* monoclinic LaMgAuTe3 (P21/m, no. 11), 300 K: ML-r2SCAN isotopically pure lattice thermal conductivity 0.81 W/m-K
* orthorhombic BaPd5Al3 (Cmcm, no. 63): ML-r2SCAN resistivity ρ at 300 K 31.4 uOhm cm
* monoclinic K2Cu2PaTe4 (C2/m, no. 12), single Pa ↔ Te site swap, charge: 0: ML-r²SCAN+rVV10 close anti-site pair energy 4.56 eV
* Ta17.1Ge7.5Nb2.7Ti2.7O70 glass: ML-r²SCAN+rVV10 (remark: a learned potential made the glass) energy of formation -2.73 eV/atom
* monoclinic BaCuMgF7 (P21/c, no. 14), F self-interstitial: ML-HSE06 (remark: further charges may be stable) ε(-/0) − Ev 2.47 eV
* ML GeS in contact with CoSi2(110): ML-r²SCAN+rVV10 with HSE06 band edges (remark: this method failed a lab check) n-SBH 1.23 eV
* tetragonal Mg2Cd3TeS4 (1110) (I-4m2, no. 119), from the bulk band edges: ML-HSE06 E_vac − E_VBM 5.67 eV
* Ta21.1Sc10.4O68.5 glass: ML-r2SCAN (remark: a learned potential made the glass) εs 19.2
* monoclinic PdTiO4 (P2/c, no. 13): ML-r2SCAN ε∞ 11.3
* Tl2Pb2S3 (R-3m): ML-r²SCANh formation energy -0.53 eV/atom
* rhombohedral GaSi2P (R3m, no. 160): ML-PBEsol modulus of elasticity in shear 57 GPa
* triclinic Ba3Sr2Al10Te12S8 (P-1, no. 2): ML-HSE06 estimated VBM–CBM gap 3.03 eV
* orthorhombic RbK2Cs2Cl5 (Immm, no. 71): ML-r²SCAN+rVV10 average electron effective mass 0.45 m0
* rhombohedral NbPdO4 (R-3m, no. 166): ML-r²SCAN+U (remark: without LO-TO splitting) top zone-centre optical mode 763 cm-1
* SiO2/HfO2 (amorphous, oxide dipole layer with Na/Pb = 75/25): ML-r2SCAN (remark: a learned potential made the glass; this method failed a lab check; the HfO2 is largely crystalline) ΔVth -1.461 V
* GaAs1−xPx (x = 0.1875)/Hg0.3125Mg0.6875S0.9375Te0.0625 heterojunction, pseudomorphic on AlAs0.8125P0.1875(001): ML-HSE06 + SOC (remark: this method failed a lab check) CBO (second layer relative to the first layer) -0.49 eV
* monoclinic CaMn2(As2O7)2 (Pc, no. 7): ML-r²SCAN+U modulus of elasticity in shear 32.5 GPa
* Zn27.2Ba9.4P5.8Si2.2O55.5 glass: ML-r2SCAN (remark: a learned potential made the glass) εs 11.6
* hexagonal Te2Se (P63mc, no. 186), Cl substituting for Se: ML-HSE06 (remark: further charges may be stable) ε(0/+) − Ev 0.80 eV
* tetragonal ThGaGe (001) (P4/nmm, no. 129): ML-RPBE adsorption energy of CO calculated with the RPBE functional -0.50 eV
* monoclinic Mg3MnSe4 (001) (P2/c, no. 13): ML-r2SCAN E_vac − E_VBM 5.30 eV
* HfSi2 on 6H-SiC(000-1): ML-r2SCAN energy per unit interface area 1.72 J/m^2
* Co3Cr2Sn(PO4)6 (P1): ML-r²SCAN+U average electron effective mass 17.3 m0
* Na(110) on top of rutile-type TiO2(110): ML-r²SCAN+rVV10 with HSE06 band edges n-SBH 0.27 eV